Learned estimates of DFT results for possibly hypothetical materials.

Cu3VSeS3 [Pmn21], interstitial S, in the growth that favours it most by ML-r2SCAN+rVV10 with HSE06 band edges (remark: further charges may be stable) → defect formation energy at mid-gap 1.90 eV